Estimates, from a fitted model

# ML-estimated fundamental gap [eV]; ML-estimated Debye temperature [K]; ML-estimated melting point [kelvins]; ML-estimated shear modulus [gigapascals]; ML-estimated thermal conductivity [W/(m K)]
Pd₃Ag₂S₄ | 0.9, 210, 1100, 21.5, 1.26
Ba0.99Eu0.01Fe4O7 | 2.1, 450, 1700, 52, 4.09
Ag₂CdTiS₄ | 1.9, 200, 1100, 13.6, 0.65
SnO₀.₀₄Se₀.₉₆ | 0.9, 190, 1000, 19.0, 1.27
HSb₄N₇ | 2.1, 290, 860, 31.8, 6.7
InRbGe | 0.40, 180, 860, 16.4, 2.26
Rb₃B₂Nb₃O₁₂ | 3.7, 420, 1500, 51, 1.91
BiBa₇Al₂F₁₉O₂ | 5.5, 290, 1400, 28.3, 1.05